Task: estimate the ML-r2SCAN with HSE06 band edges result for the NbS/InGaP2(001) contact (remark: this method failed a lab check).
Answer: electron barrier 0.81 eV

Task: estimate the ML-r2SCAN with HSE06 band edges result for the RhGa/F-terminated diamond(110) contact (remark: this method failed a lab check).
Answer: electron barrier 0.87 eV

Q: What does ML-r2SCAN with HSE06 band edges give for the TiAl/AlN(0001) contact (remark: this method failed a lab check)?
A: The electron barrier is 2.97 eV.

Task: estimate the ML-r2SCAN with HSE06 band edges result for NbRh on Si(111) (remark: this method failed a lab check).
Answer: electron barrier 0.52 eV

Q: What does ML-r2SCAN with HSE06 band edges give for TiIr3 on Si(111), with segregated S (remark: this method failed a lab check)?
A: The electron barrier is 0.56 eV.

Task: estimate the ML-r2SCAN with HSE06 band edges result for NiGa on Ga2AsP(001) (remark: this method failed a lab check).
Answer: electron barrier 1.13 eV

Q: What does ML-r2SCAN with HSE06 band edges give for the TiRu/H-terminated diamond(111) contact (remark: this method failed a lab check)?
A: The electron barrier is 4.43 eV.

Q: What does ML-r2SCAN with HSE06 band edges give for the IrGa/AlN(000-1) contact (remark: this method failed a lab check)?
A: The electron barrier is 2.89 eV.

Task: estimate the ML-r2SCAN with HSE06 band edges result for the Ni2P/GaAs(110) contact (remark: this method failed a lab check).
Answer: electron barrier 0.66 eV

Q: What does ML-r2SCAN with HSE06 band edges give for the Hf2Cu/4H-SiC(0001) contact (remark: this method failed a lab check)?
A: The electron barrier is 1.18 eV.

Task: estimate the ML-r2SCAN with HSE06 band edges result for the GdSi/GaN(000-1) contact (remark: this method failed a lab check; 4f levels left out).
Answer: electron barrier 0.73 eV

Task: estimate the ML-r2SCAN with HSE06 band edges result for the La4Rh3/CdZnTe2(001) contact (remark: this method failed a lab check).
Answer: electron barrier 0.05 eV

Q: What does ML-r2SCAN with HSE06 band edges give for the LaSe/Ge(110) contact (remark: this method failed a lab check)?
A: The electron barrier is 0.75 eV.

Q: What does ML-r2SCAN with HSE06 band edges give for the Hf2Au/3C-SiC(110) contact (remark: this method failed a lab check)?
A: The electron barrier is 0.40 eV.

Q: What does ML-r2SCAN with HSE06 band edges give for the Mo2C/diamond(001) contact (remark: this method failed a lab check)?
A: The electron barrier is 4.10 eV.

Task: estimate the ML-r2SCAN with HSE06 band edges result for the Er5Si3/Si(001) contact, with interfacial Mg (remark: this method failed a lab check; 4f levels left out).
Answer: electron barrier 0.20 eV

Q: What does ML-r2SCAN with HSE06 band edges give for the TiSb2/GaSb(001) contact (remark: this method failed a lab check)?
A: The electron barrier is 0.41 eV.

Task: estimate the ML-r2SCAN with HSE06 band edges result for the LaNi5/Ge(111) contact (remark: this method failed a lab check).
Answer: electron barrier 0.51 eV

Q: What does ML-r2SCAN with HSE06 band edges give for the ScIr/Si(001) contact (remark: this method failed a lab check)?
A: The electron barrier is 0.21 eV.

Q: What does ML-r2SCAN with HSE06 band edges give for the HfSn/InAlAs2(001) contact (remark: this method failed a lab check)?
A: The electron barrier is 0.46 eV.

Q: What does ML-r2SCAN with HSE06 band edges give for ZrAs on ZnO(0001) (remark: this method failed a lab check)?
A: The electron barrier is -0.73 eV.

Q: What does ML-r2SCAN with HSE06 band edges give for the IrSn/Ga2AsSb(001) contact (remark: this method failed a lab check)?
A: The electron barrier is 0.17 eV.

Q: What does ML-r2SCAN with HSE06 band edges give for RhSb on β-Ga2O3(001) (remark: this method failed a lab check)?
A: The electron barrier is 1.14 eV.

Task: estimate the ML-r2SCAN with HSE06 band edges result for the ScZn/Si(001) contact, with interfacial W (remark: this method failed a lab check).
Answer: electron barrier 0.14 eV